Surrogate-model predictions

crystal  space group  functional  result
Ga2SnSbSCl9  Pmm2, no. 25  ML-r2SCAN+rVV10  m_h* 2.72 m0
LiBa2LaSe4  P-4n2, no. 118  ML-r2SCAN+rVV10  m_h* 1.14 m0
C18H18N2  P-1, no. 2  ML-r2SCAN+rVV10  m_h* 6.2 m0
AgInSe2 (silver indium selenide)  I-42d, no. 122  ML-HSE06 with spin-orbit coupling where it matters, averaged at 300 K, over all directions  ⟨m_h*⟩ (HSE06) 0.60 m0
SiTe3  Pna21, no. 33  ML-DFT-r2SCAN  m_h* 0.94 m0
NaBa4Bi3O12  R-3, no. 148  ML-DFT-r2SCAN  m_h* 4.5 m0
C4H7K3O12Ta2  P-1  ML-r2SCAN+rVV10  m_h* 24.2 m0
Li2BeSiS4  I-4, no. 82  ML-DFT-r2SCAN  m_h* 1.05 m0
C6H12CaO12Se2  P1, no. 1  ML-r2SCAN+rVV10  m_h* 7.5 m0
Sr2Zn(BO3)2  Imma, no. 74  ML-DFT-r2SCAN  m_h* 1.33 m0
NaCaAsO4  Cmcm, no. 63  ML-DFT-r2SCAN  m_h* 3.14 m0
C8H20Cl4N2O2Pb  C2/c, no. 15  ML-r2SCAN+rVV10  m_h* 1.27 m0
Rb4Li2LaSbF12  P21, no. 4  ML-DFT-r2SCAN  m_h* 11.7 m0
ScInMoO6  Pbcn, no. 60  ML-DFT-r2SCAN  m_h* 3.4 m0
Cu4MgO3  P2/c, no. 13  ML-DFT-r2SCAN  m_h* 1.99 m0
Ca2CoAsO6  I4/mmm, no. 139  ML-r2SCAN+U  m_h* 1.71 m0
Na2FeSnS4  I-42m, no. 121  ML-DFT-r2SCAN  m_h* 10.0 m0
ZnFeCr2O8  I4/m, no. 87  ML-r2SCAN+U  m_h* 7.6 m0
Cr7Ga5P2W2O27  P212121, no. 19  ML-r2SCAN+U  m_h* 16.1 m0
RbAgHfTeS2  P21/m, no. 11  ML-r2SCAN+rVV10  m_h* 0.51 m0
KNa2SbBr6  P-1, no. 2  ML-r2SCAN+rVV10  m_h* 5.2 m0
FrSr4At3S2I6  P-1, no. 2  ML-r2SCAN+rVV10  m_h* 3.6 m0
InF3 (indium fluoride)  Pm-3m, no. 221  ML-DFT-r2SCAN  m_h* 2.58 m0
Mg4NbSb3As4O8  Cmc21, no. 36  ML-r2SCAN+rVV10  m_h* 0.61 m0